Estimated by a model fitted to DFT

## HfZrO4 (Pc), P on Zr's site next to W on Hf's site, an ordered alloy
ML-estimated HSE06 results
pair binding energy (positive = bound) for P_Zr′ + W_Hf′ -> (P_Zr–W_Hf)′′: 0.33 eV

## β-Ga2O3 (C2/m, No. 12), oxygen-site vacancy next to a cobalt interstitial defect
estimated HSE06 results
pair binding energy (positive = bound) for neutral pair from neutral constituents: 0.36 eV

## Cu2O (Pn-3m), Pt migration by the interstitial mechanism, cuprite, charge 0
estimated r²SCAN results
migration barrier: 0.94 eV

## baddeleyite-type HfO2, barium incorporated on the hafnium sublattice next to a vanadium interstitial defect
ML-HSE06 results
pair binding energy (positive = bound) for neutral pair from neutral constituents: 5.55 eV

## tetragonal SrTiO3 (I4/mcm, No. 140), interstitial arsenic (As_i) diffusion, triply positive
ML-estimated r²SCAN results
migration barrier: 1.73 eV

## GaN, carbon incorporated on the nitrogen sublattice next to fluorine incorporated on the nitrogen sublattice
surrogate HSE06 results
pair binding energy (positive = bound) for C_N′ + F_N^× -> (C_N–F_N)′: 0.42 eV

## bixbyite Y2O3 (Ia-3, No. 206), vacancy-assisted diffusion of substitutional lithium on yttrium sites, net charge -5
ML-HSE06 results
migration barrier: 1.86 eV

## CdTe, interstitial zirconium (Zr_i) diffusion, doubly positive
estimated HSE06 results
migration barrier: 1.24 eV

## diamond cubic Si (Fd-3m), interstitial Cr next to interstitial Fe
ML-predicted HSE06 results
remark: shallow levels aren't counted
ε(+2/+1) − E_v: 0.43 eV

## AlN, iron incorporated on the aluminum sublattice next to the nitrogen self-interstitial
ML-predicted HSE06 results
pair binding energy (positive = bound) for Fe_Al′ + N_i′ -> (Fe_Al–N_i)′′: 0.29 eV

## 4H-SiC (P63mc), Ge on C's site next to Ti on Si's site
ML-predicted HSE06 results
pair binding energy (positive = bound) for neutral pair from neutral constituents: 0.27 eV

## ceria (CeO2) (Fm-3m, No. 225), nitrogen interstitial defect next to a vanadium interstitial defect
surrogate HSE06 results
pair binding energy (positive = bound) for N_i′ + vanadium_i^•• -> (N_i–vanadium_i)^•: 1.31 eV